compound & symmetry & method & total (electronic + ionic) dielectric constant \\
\hline
Cs₄AgZr₇Ti₄Nb₇O₄₂ & P1, triclinic & ML-r2SCANh & 17.6 \\
Rb₂GeO₃ & C2/m, monoclinic & ML-r2SCAN+U and HSE06 & 7.4 \\
CsRbWSe₄ & P2₁/m, monoclinic & ML-r2SCAN+rVV10 & 7.2 \\
perovskite lutetium chromite & - & ML-r2SCAN+U, with HSE06's ε∞ & 15.8 \\